Machine-learning estimates, not calculations

compound & theory & remark & ideal work of separation [J/m^2] \\
\hline
CaHBr(001) with a SnS2(0001) overlayer & estimated r²SCAN+rVV10 & - & 0.22 \\
Ba2BiSbO6(10-11) with a Ti2GaC(0001) overlayer & estimated r²SCAN+rVV10 & this method failed a lab check: work of separation & 4.24 \\
RhF3(10-14) with a Cu(110) overlayer & estimated r²SCAN+rVV10 & this method failed a lab check: work of separation & 2.51 \\
KNbO3(100) with a PtP2(100) overlayer & estimated r²SCAN+rVV10 & - & 0.43 \\
cubic GeTe(100) with an Y2Si2O7(110) overlayer & estimated r²SCAN+rVV10 & - & 0.42 \\
GdNbO4(010) with a TaAs2(20-1) overlayer & estimated r²SCAN+rVV10 & this method failed a lab check: work of separation & 0.57 \\
Nd(0001) with a LiGa(111) overlayer & estimated r²SCAN+rVV10 & - & 1.46 \\
ScAlN2(010) [wurtzite (10-10)] with a SrF2(110) overlayer & estimated r²SCAN+rVV10 & - & 1.18 \\
P6/mmm YCu5(0001) on Fm-3m PbSe(100) & estimated r²SCAN+rVV10 & this method failed a lab check: work of separation & 1.76 \\
ZnAl2O4(110) with a GdScO3(001) overlayer & estimated r²SCAN+rVV10 & - & 3.04 \\
P21/m Pt6Si5(001) on I4/mmm TiAl3(101) & estimated r²SCAN+rVV10 & - & 3.83 \\
BP(110) with a MgF2(110) overlayer & estimated r²SCAN+rVV10 & - & 0.33 \\
Sr2Ge(001) with a ZrSi2(010) overlayer & estimated r²SCAN+rVV10 & this method failed a lab check: work of separation & 1.83 \\
BaCu2Se2(001) with a TiRu(110) overlayer & estimated r²SCAN+rVV10 & this method failed a lab check: work of separation & 2.8 \\
LaP(100) with a PtSn(10-10) overlayer & estimated r²SCAN+rVV10 & this method failed a lab check: work of separation & 1.4 \\
RbSmSe2(10-14) with a CrB(021) overlayer & estimated r²SCAN+rVV10 & this method failed a lab check: work of separation & 1.94 \\
Cmcm ZrSi2(021) on R-3m Ca2PI(10-14) & estimated r²SCAN+rVV10 & this method failed a lab check: work of separation & 0.76 \\
Sb(0001) coating on BaO-terminated BaSnO3(001) & estimated r²SCAN+rVV10 & this method failed a lab check: a work of adhesion's change between two substrates & 0.44 \\
P6/mmm YB2(10-11) on Imma BaAg2(011) & estimated r²SCAN+rVV10 & - & 1.4 \\
Mo3Te4(10-11) with a Nb3S4(10-10) overlayer & estimated r²SCAN+rVV10 & - & 1.2 \\
CdCl2(0001) with a ZnCN2(110) overlayer & estimated r²SCAN+rVV10 & - & 0.22 \\
Ce(001) on MgAl2O4(001) (spinel structure) & estimated r²SCAN+rVV10 & this method failed a lab check: a work of adhesion's change between two substrates & 1.03 \\
Ibam Ba2ZnSb2(110) on I4/m Ga2Te5(100) & estimated r²SCAN+rVV10 & - & 0.67 \\
Fddd TiGe2(111) on Pnma Ni2Si(001) & estimated r²SCAN+rVV10 & - & 2.89 \\
BaTe(100) with a Ge2Sb2Te5(0001) overlayer & estimated r²SCAN+rVV10 & - & 0.34 \\
CaF2(110) with a Hf5Al3N(10-10) overlayer & estimated r²SCAN+rVV10 & this method failed a lab check: work of separation & 0.82 \\
CuGaSe2(101) with an YB6(110) overlayer & estimated r²SCAN+rVV10 & this method failed a lab check: work of separation & 1.51 \\
NbGe2(10-11) with a CoPt(001) overlayer & estimated r²SCAN+rVV10 & - & 3.87 \\
HfIr3(111) with a NiSi2(111) overlayer & estimated r²SCAN+rVV10 & - & 4.16 \\
I4/mmm In(001) on Pnma Ca2SiO4(100) & estimated r²SCAN+rVV10 & this method failed a lab check: work of separation & 0.75 \\
P63/mmc Ru(10-10) on I-42d CdGeAs2(110) & estimated r²SCAN+rVV10 & this method failed a lab check: work of separation & 3.09 \\
Ce(111) coating on LiYF4(101) & estimated r²SCAN+rVV10 & this method failed a lab check: a work of adhesion's change between two substrates & 0.74 \\